Estimated by a model fitted to DFT

[estimated r2SCAN+rVV10] ScNi2(100) (Fd-3m) on a HfZrO4(001) (P21) [ferroelectric hafnia (100)] substrate (remark: this method failed a lab check: work of separation): work of separation = 2.51 J m-2
[estimated r2SCAN+rVV10] P63/mmc Ti2AlN(0001) on P-3m1 La2O3(01-11) (remark: this method failed a lab check: work of separation): work of separation = 1.7 J m-2